Surrogate-model predictions

Within estimated r2SCAN+rVV10, Pnma MoGe2(001) on P63/mmc K3Bi(0001) (remark: this method failed a lab check: work of separation) is found to have a work of separation of 0.97 J/m².
Co$_{2}$MnSi(111) [Fm$\bar{3}$m] with a CoSn(10$\bar{1}$0) [P6/mmm] overlayer was studied in estimated r2SCAN+rVV10, where its work of separation equals 3.86 J/m².
Within estimated r2SCAN+rVV10, ThIr$_{5}$(10$\bar{1}$0) [P6/mmm] with a LaMg$_{3}$(110) [Fm$\bar{3}$m] overlayer is found to have a work of separation of 3.98 J/m².
RbLaSe$_{2}$(0001) [R$\bar{3}$m] with a Cu(111) [Fm$\bar{3}$m] overlayer was studied in estimated r2SCAN+rVV10 (remark: this method failed a lab check: work of separation), where its work of separation equals 0.35 J/m².
Within estimated r2SCAN+rVV10, CsAgO(101) [I4/m] with a BiNbO$_{4}$(010) [Pnna] overlayer is found to have a work of separation of 0.85 J/m².
P63/mmc MoTe2(0001) on Pa-3 PtAs2(110) was studied in estimated r2SCAN+rVV10, where its work of separation equals 0.37 J/m².
Within estimated r2SCAN+rVV10, MoS$_{2}$(0001) [P6$_{3}$/mmc] with a K$_{2}$SiF$_{6}$(110) [Fm$\bar{3}$m] overlayer is found to have a work of separation of 0.22 J/m².
Within estimated r2SCAN+rVV10, LiAlGe(110) [F$\bar{4}$3m] with a NbGe$_{2}$(10$\bar{1}$0) [P6$_{2}$22] overlayer (remark: this method failed a lab check: work of separation) is found to have a work of separation of 1.66 J/m².
LaAlO$_{3}$(10$\bar{1}$4) [R$\bar{3}$c] with a SrHg(110) [Pm$\bar{3}$m] overlayer was studied in estimated r2SCAN+rVV10 (remark: this method failed a lab check: work of separation), where its work of separation equals 1.15 J/m².
Pm-3n W(100) on P6/mmm CoSn(10-10) was studied in estimated r2SCAN+rVV10, where its work of separation equals 4.53 J/m².
GdAlO$_{3}$(001) [Pnma] with a Lu$_{2}$Si$_{2}$O$_{7}$(010) [C2/m] overlayer was studied in estimated r2SCAN+rVV10, where its work of separation equals 1.58 J/m².
Within estimated r2SCAN+rVV10, TlBr(100) [Pm$\bar{3}$m] with a NbIr$_{3}$(100) [Pm$\bar{3}$m] overlayer (remark: this method failed a lab check: work of separation) is found to have a work of separation of 1.03 J/m².
Within estimated r2SCAN+rVV10, Ti(0001) [P6$_{3}$/mmc] with a Co$_{2}$MnAl(110) [Fm$\bar{3}$m] overlayer is found to have a work of separation of 4.74 J/m².
Within estimated r2SCAN+rVV10, GaSb(110) [F$\bar{4}$3m] with an YNiBi(100) [F$\bar{4}$3m] overlayer is found to have a work of separation of 1.24 J/m².
SrPd$_{5}$(10$\bar{1}$0) [P6/mmm] with a PdSi(011) [Pnma] overlayer was studied in estimated r2SCAN+rVV10, where its work of separation equals 3.64 J/m².
P21/c Co2Al9(101) on P63mc GaN(10-10) was studied in estimated r2SCAN+rVV10 (remark: this method failed a lab check: work of separation), where its work of separation equals 2.45 J/m².
Within estimated r2SCAN+rVV10, the Ta(110)/TaB(101) (CrB type) interface (remark: this method has passed no lab check, and failed one on pairs that react) is found to have a work of separation of 4.84 J/m².
Within estimated r2SCAN+rVV10, Cs$_{2}$PtC$_{2}$(10$\bar{1}$0) [P$\bar{3}$m1] with a TiSi(110) [Pnma] overlayer (remark: this method failed a lab check: work of separation) is found to have a work of separation of 0.73 J/m².
Within estimated r2SCAN+rVV10, PdSb$_{2}$(111) [Pa$\bar{3}$] with a MgAg(111) [Pm$\bar{3}$m] overlayer is found to have a work of separation of 2.73 J/m².
Cu$_{6}$Sn$_{5}$(100) [C2/c] with a Fe$_{3}$Al$_{2}$Si$_{4}$(010) [Cmcm] overlayer was studied in estimated r2SCAN+rVV10, where its work of separation equals 2.16 J/m².
Within estimated r2SCAN+rVV10, Pbam Ca2SnO4(101) on P-4m2 HgCdTe2(100) [zincblende (110)] is found to have a work of separation of 0.63 J/m².
CrSBr(001) [Pmmn] with a Zr$_{2}$Si(001) [I4/mcm] overlayer was studied in estimated r2SCAN+rVV10 (remark: this method failed a lab check: work of separation), where its work of separation equals 0.84 J/m².
Within estimated r2SCAN+rVV10, CuBr(110) [F$\bar{4}$3m] with a PrPt$_{2}$(110) [Fd$\bar{3}$m] overlayer (remark: this method failed a lab check: work of separation) is found to have a work of separation of 1.64 J/m².
Ba$_{3}$SnO(100) [Pm$\bar{3}$m] with a TmMg(100) [Pm$\bar{3}$m] overlayer was studied in estimated r2SCAN+rVV10, where its work of separation equals 1.72 J/m².
ScGe$_{2}$(010) [Cmcm] with a Cr$_{5}$B$_{3}$(101) [I4/mcm] overlayer was studied in estimated r2SCAN+rVV10, where its work of separation equals 4.37 J/m².
Within estimated r2SCAN+rVV10, TaS$_{2}$(0001) [P6$_{3}$/mmc] with an YbHg(111) [Pm$\bar{3}$m] overlayer is found to have a work of separation of 2.06 J/m².
Pb(111) [Fm$\bar{3}$m] with a TaRu(101) [P4/mmm] overlayer was studied in estimated r2SCAN+rVV10, where its work of separation equals 2.35 J/m².
Within estimated r2SCAN+rVV10, TlF(100) [Pbcm] with a Ta$_{2}$C(10$\bar{1}$0) [P$\bar{3}$m1] overlayer (remark: this method failed a lab check: work of separation) is found to have a work of separation of 1 J/m².
RbCaF$_{3}$(110) [Pm$\bar{3}$m] with a MoO$_{2}$(100) [P2$_{1}$/c] overlayer was studied in estimated r2SCAN+rVV10 (remark: this method failed a lab check: work of separation), where its work of separation equals 1.56 J/m².
Li$_{3}$P(0001) [P6$_{3}$/mmc] with a CuAl$_{2}$(110) [I4/mcm] overlayer was studied in estimated r2SCAN+rVV10 (remark: this method failed a lab check: work of separation), where its work of separation equals 1.01 J/m².
Fd-3m Si(110) on R-3m NaN3(11-20) was studied in estimated r2SCAN+rVV10, where its work of separation equals 0.86 J/m².
Within estimated r2SCAN+rVV10, ZrRh$_{3}$(100) [Pm$\bar{3}$m] with an Os(0001) [P6$_{3}$/mmc] overlayer is found to have a work of separation of 5.08 J/m².